- Ba2PbO4(001) grown on triclinic HfZrO4(101) [baddeleyite (-101)]: ML-r2SCAN+rVV10 with HSE06 band edges valence offset (film less substrate) -0.09 eV
- Bi2O2S(021) grown on RbAgO(110): ML-r2SCAN+rVV10 with HSE06 band edges valence offset (film less substrate) 0.51 eV
- Fm-3m Ba2MgWO6(100) on R-3m Ba2NF(0001): ML-r2SCAN+rVV10 with HSE06 band edges valence offset (film less substrate) -3.14 eV
- CsBr(110) grown on InGaAs2(100) [zincblende (110)], fit 2: ML-r2SCAN+rVV10 with HSE06 band edges valence offset (film less substrate) -2.70 eV
- NaBr(100) grown on FeSe2(010): ML-r2SCAN+rVV10 with HSE06 band edges valence offset (film less substrate) -2.39 eV
- CaIn2P2(0001) grown on SiS2(010): ML-r2SCAN+rVV10 with HSE06 band edges valence offset (film less substrate) 2.77 eV
- LiBr(100) grown on LaTaO4(100): ML-r2SCAN+rVV10 with HSE06 band edges valence offset (film less substrate) 1.00 eV
- rhombohedral Al2O3(01-12) grown on Mg2PN3(100): ML-r2SCAN+rVV10 with HSE06 band edges valence offset (film less substrate) -2.02 eV
- AlAs(110) grown on InGa3N4(010) [wurtzite (11-20)]: ML-r2SCAN+rVV10 with HSE06 band edges valence offset (film less substrate) 0.84 eV
- Cu2HgSiS4(010) grown on BaSiO3(001): ML-r2SCAN+rVV10 with HSE06 band edges valence offset (film less substrate) 1.84 eV
- AlAs(110) grown on BaWO4(001): ML-r2SCAN+rVV10 with HSE06 band edges valence offset (film less substrate) 3.91 eV
- RbDyS2(10-14) grown on cubic CdSe(110): ML-r2SCAN+rVV10 with HSE06 band edges (remark: 4f levels left out) valence offset (film less substrate) -0.30 eV
- RbSmSe2(10-14) grown on TeO2(101): ML-r2SCAN+rVV10 with HSE06 band edges (remark: 4f levels left out) valence offset (film less substrate) 1.91 eV
- CdO(100) grown on Sb2S3(100): ML-r2SCAN+rVV10 with HSE06 band edges valence offset (film less substrate) -0.50 eV
- LaScO3(001) grown on LiAlSi(110): ML-r2SCAN+rVV10 with HSE06 band edges valence offset (film less substrate) -3.85 eV
- BaTe(100) grown on HfS3(001): ML-r2SCAN+rVV10 with HSE06 band edges valence offset (film less substrate) 1.73 eV
- ZnSe2(100) grown on GdInO3(10-10): ML-r2SCAN+rVV10 with HSE06 band edges (remark: 4f levels left out) valence offset (film less substrate) 2.16 eV
- Fm-3m K2SnCl6(111) on P42/mnm SnO2(100): ML-r2SCAN+rVV10 with HSE06 band edges valence offset (film less substrate) 0.64 eV
- ilmenite-type CaSnO3(01-12) grown on AgCl(110): ML-r2SCAN+rVV10 with HSE06 band edges valence offset (film less substrate) -1.53 eV
- hexagonal Si3N4(10-10) grown on NaCl(100): ML-r2SCAN+rVV10 with HSE06 band edges valence offset (film less substrate) 1.60 eV
- SrSe(100) grown on TiO2(100) [P4_2/mnm]: ML-r2SCAN+rVV10 with HSE06 band edges valence offset (film less substrate) 2.59 eV
- LaLuO3(100) grown on LaCuOSe(100): ML-r2SCAN+rVV10 with HSE06 band edges valence offset (film less substrate) -2.36 eV
- TlAlF4(001) grown on rhombohedral CuAlO2(01-12): ML-r2SCAN+rVV10 with HSE06 band edges valence offset (film less substrate) -1.43 eV
- I4/mmm OsAl2(001) on F-43m BeTe(110), fit 3: ML-r2SCAN+rVV10 with HSE06 band edges valence offset (film less substrate) 0.20 eV